Machine-learning estimates for possibly hypothetical materials (not simulated directly)

When the Al0.1875Ga0.8125P/Zn0.125Mg0.875S0.75Te0.25 interface on a (110) InP substrate is calculated with ML-HSE06 + SOC (remark: this method failed a lab check), the valence band offset ΔEv (positive if lower in Zn0.125Mg0.875S0.75Te0.25) is 0.9 eV.
When the Zn0.625Cd0.375S/Ge interface on a (110) In0.25Ga0.75As substrate is calculated with ML-HSE06 + SOC (remark: this method failed a lab check), the valence band offset ΔEv (positive if lower in Ge) is -2.0 eV.
We ran ML-HSE06 + SOC on the In0.25Ga0.75P/InP interface on a (001) InP substrate (remark: this method failed a lab check) and found that its valence band offset ΔEv (positive if lower in InP) is 0.3 eV.
We ran ML-HSE06 + SOC on the In0.8125Al0.1875As0.5P0.5/In0.75Al0.1875Ga0.0625As interface on a (001) GaAs substrate (remark: this method failed a lab check) and found that its valence band offset ΔEv (positive if lower in In0.75Al0.1875Ga0.0625As) is -0.3 eV.
We ran ML-HSE06 + SOC on the AlAs0.875P0.125/Al0.75Ga0.25As interface on a (001) InP substrate (remark: this method failed a lab check) and found that its valence band offset ΔEv (positive if lower in Al0.75Ga0.25As) is -0.2 eV.
We ran ML-HSE06 + SOC on the ZnSe0.4375Te0.5625/Hg0.5Zn0.5Se interface on a (001) In0.5Al0.5As substrate (remark: this method failed a lab check) and found that its valence band offset ΔEv (positive if lower in Hg0.5Zn0.5Se) is 0.3 eV.
When the In0.25Al0.125Ga0.625As/In0.3125Al0.6875As interface on a (001) GaAs substrate is calculated with ML-HSE06 + SOC (remark: this method failed a lab check), the valence band offset ΔEv (positive if lower in In0.3125Al0.6875As) is 0.3 eV.
We ran ML-HSE06 + SOC on the Al0.375Ga0.625As/In0.875Al0.125As interface on a (001) GaAs substrate (remark: this method failed a lab check) and found that its valence band offset ΔEv (positive if lower in In0.875Al0.125As) is -0.4 eV.
We ran ML-HSE06 + SOC on the Al0.25Ga0.75N/In0.1875Al0.8125N interface on a (0001) AlN substrate (remark: this method failed a lab check) and found that its valence band offset ΔEv (positive if lower in In0.1875Al0.8125N) is 0.1 eV.
When In0.8125Ga0.1875As/Hg0.25Cd0.25Mg0.5S0.4375Se0.5625 on InP(001) is calculated with ML-HSE06 + SOC (remark: this method failed a lab check), the valence band offset ΔEv (positive if lower in Hg0.25Cd0.25Mg0.5S0.4375Se0.5625) is 1.2 eV.
We ran ML-HSE06 + SOC on the In0.125Ga0.875Sb/In0.3125Al0.6875As interface on a (001) In0.75Ga0.25As substrate (remark: this method failed a lab check) and found that its valence band offset ΔEv (positive if lower in In0.3125Al0.6875As) is 1.0 eV.
We ran ML-HSE06 + SOC on the Ge/Al0.6875Ga0.3125P0.875Sb0.125 interface on a (001) Si0.125Ge0.875 substrate (remark: this method failed a lab check) and found that its valence band offset ΔEv (positive if lower in Al0.6875Ga0.3125P0.875Sb0.125) is 1.0 eV.
We ran ML-HSE06 + SOC on the Hg0.125Zn0.875Se0.625Te0.375/In0.9375Al0.0625As0.4375Sb0.5625 interface on a (001) InP substrate (remark: this method failed a lab check) and found that its valence band offset ΔEv (positive if lower in In0.9375Al0.0625As0.4375Sb0.5625) is -1.0 eV.
We ran ML-HSE06 + SOC on the In0.625Ga0.375As/In0.375Ga0.625As0.9375P0.0625 interface on a (001) GaSb substrate (remark: this method failed a lab check) and found that its valence band offset ΔEv (positive if lower in In0.375Ga0.625As0.9375P0.0625) is -0.1 eV.
When the In0.5Al0.25Ga0.25As/InAs interface on a (001) InP substrate is calculated with ML-HSE06 + SOC (remark: this method failed a lab check), the valence band offset ΔEv (positive if lower in InAs) is -0.3 eV.
When the Si0.09375Ge0.8125Sn0.09375/Si0.96875Ge0.03125 interface on a (001) Si0.5Ge0.5 substrate is calculated with ML-HSE06 + SOC (remark: this method failed a lab check), the valence band offset ΔEv (positive if lower in Si0.96875Ge0.03125) is 0.9 eV.